Pt$_{8}$Sc (No. 139), (110) face; ML-r2SCAN; adsorption energy of S by r2SCAN: -2.1 eV
non-crystalline Si$_{0.86}$Ca$_{0.14}$O$_{0.353}$N$_{1.005}$; ML-r²SCAN+rVV10 (remark: a learned potential made the glass); Young's modulus: 178 GPa
ScInTe$_{3}$ (No. 12); ML-r²SCAN+rVV10; mean electron effective mass: 0.5 m_e
K5NaMg2AlH13 (P-1), K vacancy; ML-r²SCAN with HSE06 band edges (remark: further charges may be stable); transition level above valence band (0/-1): 1.3 eV
YNiSb(110) grown on MgS(100); ML-r²SCAN+rVV10 with HSE06 band edges; valence offset (film less substrate): 2.6 eV
SnMgCo$_{2}$Te$_{4}$ (No. 82), (101) face; ML-r2SCAN; surface energy: 0.3 J/m2
non-crystalline 42ZnO–24SiO$_{2}$–22WO$_{3}$–12GeO$_{2}$ (mol%); ML-r²SCAN with HSE06's shift (remark: a learned potential made the glass; this method failed a lab check); estimated Tauc gap: 4.4 eV
KSbO$_{3}$/Sr$_{x}$Ca$_{1-x}$TiO$_{3}$ (x = 0.5) heterostructure, coherently strained to (001)-oriented SrTiO$_{3}$; an ML model of a dielectric-dependent hybrid + spin-orbit coupling (remark: this method failed a lab check); electron barrier from the first layer into the second: 2.9 eV
a-In$_{0.6}$Be$_{0.4}$O/GaN stack; ML-r²SCAN with hybrid band edges (remark: a learned potential made the glass; this method failed a lab check); electron barrier: -1.0 eV
Cu$_{7}$LaCa$_{7}$TlF$_{32}$ (No. 3); ML-r²SCAN+U; estimated band gap: 2.1 eV
Fm-3m SrO(100) on R-3 ZnPtF6(11-20); ML-r²SCAN+rVV10 (remark: this method failed a lab check); work of separation: 0.8 J/m²
VMo16Rh (I4/mmm); ML-PBEsol; shear modulus: 118 GPa